{"compound": "a-GeSiOx (Ge:Si = 93:7)", "method": "ML-r2SCAN+rVV10", "remark": "a learned potential made the glass", "gravimetric density [g cm⁻³]": 3.50}
{"compound": "amorphous Sb25Ge4Se63S8", "method": "ML-r2SCAN+rVV10", "remark": "a learned potential made the glass", "gravimetric density [g cm⁻³]": 4.77}
{"compound": "a-N-Si-B (26 at.% Si and 23 at.% B, balance N)", "method": "ML-r2SCAN meta-GGA", "remark": "a learned potential made the glass", "gravimetric density [g cm⁻³]": 2.67}
{"compound": "a-Hf0.61Si0.17Pb0.11Y0.11O1.84", "method": "ML-r2SCAN+rVV10", "remark": "a learned potential made the glass", "gravimetric density [g cm⁻³]": 7.73}
{"compound": "a-Mo0.88N0.06Co0.06", "method": "ML-r2SCAN meta-GGA", "remark": "a learned potential made the glass", "gravimetric density [g cm⁻³]": 9.78}
{"compound": "Zr0.61B0.14Nb0.14Co0.11 metallic glass", "method": "ML-r2SCAN meta-GGA", "remark": "a learned potential made the glass", "gravimetric density [g cm⁻³]": 6.84}
{"compound": "amorphous Co79B16W5", "method": "ML-r2SCAN meta-GGA", "remark": "a learned potential made the glass", "gravimetric density [g cm⁻³]": 9.35}
{"compound": "amorphous Ni58Ti25Hf11Zr6", "method": "ML-r2SCAN meta-GGA", "remark": "a learned potential made the glass", "gravimetric density [g cm⁻³]": 8.53}
{"compound": "amorphous In52Sn30Zn18 oxide", "method": "ML-r2SCAN+rVV10", "remark": "a learned potential made the glass", "gravimetric density [g cm⁻³]": 6.64}
{"compound": "a-Hf0.36Mg0.33Al0.21Ti0.1O1.56", "method": "ML-r2SCAN+rVV10", "remark": "a learned potential made the glass", "gravimetric density [g cm⁻³]": 6.01}
{"compound": "amorphous aluminum scandium hafnium oxynitride (Al0.69Sc0.18Hf0.13O0.687N0.585)", "method": "ML-r2SCAN+rVV10", "remark": "a learned potential made the glass", "gravimetric density [g cm⁻³]": 4.34}
{"compound": "a-B0.87Hf0.13O1.57", "method": "ML-r2SCAN+rVV10", "remark": "a learned potential made the glass", "gravimetric density [g cm⁻³]": 2.97}
{"compound": "a-Sn0.75Ge0.25Ox", "method": "ML-r2SCAN+rVV10", "remark": "a learned potential made the glass", "gravimetric density [g cm⁻³]": 6.02}
{"compound": "a-Ta0.52Ba0.26Ga0.12Ge0.1O1.94", "method": "ML-r2SCAN+rVV10", "remark": "a learned potential made the glass", "gravimetric density [g cm⁻³]": 6.59}
{"compound": "amorphous Si50Na39B11 oxynitride with 46% N", "method": "ML-r2SCAN+rVV10", "remark": "a learned potential made the glass", "gravimetric density [g cm⁻³]": 2.55}
{"compound": "amorphous Si92Al8 oxynitride with 40% N", "method": "ML-r2SCAN+rVV10", "remark": "a learned potential made the glass", "gravimetric density [g cm⁻³]": 2.68}